Wherever a method is named below, the value is a machine-learned estimate of what it would give, not a calculation or measurement. Some random noise has been added.

Using surrogate r²SCAN, we find that the interface segregation energy (lowest-energy interface site minus semiconductor bulk site) for nitrogen at an interstitial site at the plane of contact between palladium monosilicide and SiGe (110) (remark: an idealized interface) is about -2.5 eV.
The surrogate r²SCAN result for the relaxed separation energy per unit area of an interface holding aluminum at an areal density of 12.3 nm^-2 between niobium (110) and divanadium carbide (111) (remark: not checked against measurements) is 3.3 J/m2.
For a pair made of interstitial Cu and Hf at a substitutional site in diamond-cubic Ge (Fd-3m), the surrogate HSE binding energy (positive if they attract) (between neutral defects) is 0.84 eV.
In surrogate HSE, the interstitial trapping energy (energy before capture minus energy after, neutral charge states throughout) associated with a monovacancy with two Ge substituted in its first shell in silicon-I with an extra nitrogen atom between lattice sites attached is about 3.91 eV.
For a substitutional phosphorus impurity at the oxygen site complexed with an interstitial carbon atom (P_O–Cᵢ) in α-SnO, the E_b (positive means attraction) for neutral defects at the surrogate HSE level of theory is 0.9 eV.
For the binding energy for neutral pair from neutral constituents (positive = bound) of the complex formed by a F-on-Si substitution and a S interstitial in zinc-blende SiGe (F-43m, No. 216, long-range-ordered alloy), surrogate HSE yields 3.5 eV.
Turning to bismuth (0001) on dititanium nitride (111) with phosphorus at 5.5 atoms per nm² where the two meet (remark: this method has passed no lab check, and failed one on pairs that react), the surrogate r²SCAN+rVV10 work of separation (relaxed, with the impurity staying on whichever surface gives the lower energy) amounts to 0.4 J/m2.
The surrogate r²SCAN+rVV10 work of separation (relaxed separated slabs minus the joined interface, per unit area, with the impurity on its preferred side) for an interface holding a sheet density of 9.1e14 carbon atoms per cm² between ruthenium (0001) and magnesium oxide (001) (remark: this method failed a lab check: a work of adhesion's change between two substrates) is 0.87 J/m2.
Density functional theory with surrogate r²SCAN puts the bulk-to-interface segregation energy for an interstitial vanadium atom at the interface of SiGe (001) with an overlayer of osmium (remark: an idealized interface) at -2.3 eV.
Density functional theory with surrogate r²SCAN puts the relaxed separation energy per unit area for indium (101) on B-ended dimolybdenum boride (001) with 5.4e14 chlorine atoms per square centimetre between them (remark: not checked against measurements) at about 0.8 J/m2.
